Compound & Symmetry & Theory & Predicted energy band gap [eV] \\
\hline
rhombohedral Au2CCl & R-3m & ML-r²SCAN & 0.00 \\